Properties predicted by machine learning for real and hypothetical materials.

Calculations on MoAl12(11-20) surface [No. 176] with ML-RPBE yield a N adsorption energy (RPBE) of -1.06 eV.